# A fitted model's guesses for real and hypothetical materials (not calculations)

Calculations on the (001) surface of BiAt in C2/m (from the bulk band edges) with ML-r2SCAN yield an IP of 5.19 eV. With ML-r2SCAN, we obtain for the Ti_Mn–Mn_Ti double antisite in orthorhombic TiMn2 in Fddd (charge: 0) a formation energy of a close antisite pair of 0.45 eV. With ML-r2SCAN, we obtain for the Pd_Sb–Sb_Pd double antisite in cubic Pd3Sb in Pm-3m (charge: 0) a formation energy of a close antisite pair of 1.48 eV. Calculations on amorphous tantalum-germanium-tellurium (14 at.% Ta, 57 at.% Ge and 29 at.% Te) with ML-r2SCAN with HSE06's shift (remark: a learned potential made the glass; this method failed a lab check) yield an estimated Tauc gap of 0.76 eV. Calculations on β-AlGaO3/β-AlIn0.25Ga0.75O3, coherently strained to (−201)-oriented β-Al0.5Ga1.5O3 with an ML model of a dielectric-dependent hybrid with spin–orbit coupling (remark: this method failed a lab check) yield a conduction band offset E_c(β-AlIn0.25Ga0.75O3) − E_c(β-AlGaO3) of -0.23 eV. With ML-r2SCAN+rVV10, we obtain for amorphous Si59B25La16 oxide (remark: a learned potential made the glass) a Young's modulus of 55 GPa. Calculations on the point defect Sn_Bi in tetragonal BiAl2Sb in I-42d with ML-r2SCAN+rVV10 with HSE06 band edges (remark: further charges may be stable) yield a (0/-) acceptor level above the valence band of 0.05 eV. With ML-r2SCAN, we obtain for an amorphous SiO2/HfO2 gate stack with 75% Sn–25% Ta oxide dipole layer (remark: a learned potential made the glass; this method failed a lab check; the HfO2 is largely crystalline) a threshold voltage shift of -0.092 V.